Predictions of a model fitted to DFT for known or invented materials

We ran ML-r2SCAN on Cs3RbCd2H8 (P-3m1) and found that its hole effective mass is 1.51 m_e.
When Pd2Sb (P-31m) is calculated with ML-r²SCAN, from the Fermi surface, the average plasma frequency is 4.62 eV.
We ran ML-PBEsol on YPt3P (Cm) and found that its E_form is -1.02 eV per atom.
We ran ML-r2SCAN on Cd3In2Sn3O12 (P21/m) and found that its high-frequency dielectric constant ε∞ (r2SCAN) is 4.54.
When the amorphous Al2O3/crystalline W3Ir interface is calculated with ML-r2SCAN (remark: a learned potential made the glass; this method failed a lab check), the WF_eff is 4.62 eV.
We ran ML-r2SCAN on Tl4RhRu3O14 (Pmma) and found that its free-carrier plasma frequency is 1.54 eV.
When amorphous Zn46In38Sn16 oxide is calculated with ML-r2SCAN (remark: a learned potential made the glass), the dielectric constant κ (static) is 15.0.
When LaGaSn (P63/mmc) is calculated with ML-PBEsol + spin-orbit coupling, the electron-phonon resistivity at 300 K is 41.5 μΩ cm.